Surrogate-model predictions

We ran ML-r2SCAN+rVV10 on Fm-3m Pt(100) on P213 ZrOS(100) (remark: this method failed a lab check: work of separation) and found that its work of separation is 2.59 J m⁻².
We ran ML-r2SCAN+rVV10 on tetragonal Y2BiO2 (001) with a cubic HfMo2 (100) overlayer and found that its work of separation is 3.47 J m⁻².
When hexagonal Zn (0001) with a hexagonal LaCu2 (10-11) overlayer is calculated with ML-r2SCAN+rVV10, the work of separation is 1.95 J m⁻².
When R3c BiAlO3(11-20) on Cmc21 Si2N2O(110) is calculated with ML-r2SCAN+rVV10, the work of separation is 2.05 J m⁻².
We ran ML-r2SCAN+rVV10 on cubic K2Te (110) with a hexagonal Zr (0001) overlayer (remark: this method failed a lab check: work of separation) and found that its work of separation is 0.92 J m⁻².
We ran ML-r2SCAN+rVV10 on P4/mmm PdHg(101) on Pbam Ru5Si3(100) and found that its work of separation is 2.84 J m⁻².
When monoclinic HfZrO4 (001) [ferroelectric hafnia (100)] with a hexagonal CdSe (11-20) overlayer is calculated with ML-r2SCAN+rVV10, the work of separation is 0.64 J m⁻².
We ran ML-r2SCAN+rVV10 on MoO3 (100) covered by Ti (0001) (remark: this method failed a lab check: a work of adhesion's change between two substrates) and found that its work of separation is 4.89 J m⁻².
When orthorhombic TaB (001) with a hexagonal Ni3N (11-21) overlayer is calculated with ML-r2SCAN+rVV10, the work of separation is 4.96 J m⁻².
We ran ML-r2SCAN+rVV10 on cubic Nb (110) with a cubic YB12 (111) overlayer and found that its work of separation is 6.95 J m⁻².
We ran ML-r2SCAN+rVV10 on orthorhombic Ag2SO4 (011) with an orthorhombic LaYO3 (001) overlayer and found that its work of separation is 1.26 J m⁻².
When hexagonal YGa2 (11-20) with a hexagonal Hf (10-10) overlayer is calculated with ML-r2SCAN+rVV10, the work of separation is 3.08 J m⁻².